Surrogate-model predictions

We ran estimated r2SCAN+rVV10 on a film of F-43m ZnSe (100) on I4/mcm AgAuF4 (100) and found that its ideal work of separation (W_sep) is 0.6 J/m2. When the interface between AgMg (110) and anti-rutile-structured Ti2N (101) is calculated with estimated r2SCAN+rVV10 (remark: this method has passed no lab check, and failed one on pairs that react), the separation work is 2.21 J/m2. We ran estimated r2SCAN+rVV10 on a film of Pnma TiSi (110) on Fm-3m ThN (111) and found that its ideal work of separation (W_sep) is 2.52 J/m2. We ran estimated r2SCAN+rVV10 on a film of P6_3/mmc Dy (0001) on Pm-3m TbHg (100) and found that its ideal work of separation (W_sep) is 2.19 J/m2. When a film of P6_3/mmc Hf (0001) on Fm-3m Cu (111) is calculated with estimated r2SCAN+rVV10, the ideal work of separation (W_sep) is 4.01 J/m2. We ran estimated r2SCAN+rVV10 on a film of P4_2/mnm TaO2 (100) on Pnma Ca2SiO4 (100) (remark: this method failed a lab check: work of separation) and found that its ideal work of separation (W_sep) is 1.58 J/m2. When a film of P4_132 Mo3Al2C (110) on P-3m1 Nd2O2Se (0001) is calculated with estimated r2SCAN+rVV10 (remark: this method failed a lab check: work of separation), the ideal work of separation (W_sep) is 1.57 J/m2. We ran estimated r2SCAN+rVV10 on a film of P-6m2 NbN (10-10) on R-3m RbLuSe2 (10-11) (remark: this method failed a lab check: work of separation) and found that its ideal work of separation (W_sep) is 0.33 J/m2. We ran estimated r2SCAN+rVV10 on a film of C2/m TaAs2 (20-1) on P6_222 TaGe2 (10-10) and found that its ideal work of separation (W_sep) is 2.3 J/m2. When a film of Fm-3m Ni (100) on Pnma AlO2H (100) is calculated with estimated r2SCAN+rVV10 (remark: this method failed a lab check: work of separation), the ideal work of separation (W_sep) is 0.71 J/m2. We ran estimated r2SCAN+rVV10 on Pm-3m LiTl(111) on P63/mmc Nb4AlC3(0001) and found that its ideal work of separation (W_sep) is 2.47 J/m2. When a film of Pm-3m VTc (110) on Pm-3m RuAl (100) is calculated with estimated r2SCAN+rVV10, the ideal work of separation (W_sep) is 5.69 J/m2. We ran estimated r2SCAN+rVV10 on a film of Pnnm CaBr2 (100) on Fm-3m SrS (100) and found that its ideal work of separation (W_sep) is 0.48 J/m2. When Fm-3m Na2S(110) on Fm-3m Mg2Sn(110) is calculated with estimated r2SCAN+rVV10, the ideal work of separation (W_sep) is 1.1 J/m2. We ran estimated r2SCAN+rVV10 on a film of Fm-3m LaTe (100) on I-43d Sc4C3 (100) (remark: this method failed a lab check: work of separation) and found that its ideal work of separation (W_sep) is 1.24 J/m2. We ran estimated r2SCAN+rVV10 on a film of P4_2/m PdS (110) on P4_2/mnm ZnF2 (110) and found that its ideal work of separation (W_sep) is 0.29 J/m2.